1. cubic Al1 C1 Co3 in Pm-3m, neutral V<sub>Co</sub>, cobalt-rich environment: ML-r2SCAN meta-GGA unrelaxed E<sub>form</sub> 1.46 eV
2. orthorhombic ordered Hg<sub>0.5</sub>Cd<sub>0.5</sub>Se in Pmn2<sub>1</sub>, neutral V<sub>Cd</sub>, cadmium-rich environment: ML-r2SCAN+rVV10 unrelaxed E<sub>form</sub> 3.67 eV
3. cubic Sn3 Te4 Zn1 in P-43m, neutral V<sub>Zn</sub>, zinc-rich environment: ML-r2SCAN+rVV10 unrelaxed E<sub>form</sub> 1.30 eV
4. trigonal O9 Pd2 Ra5 in P321, neutral V<sub>Ra</sub>, radium-rich environment: ML-r2SCAN meta-GGA unrelaxed E<sub>form</sub> 7.6 eV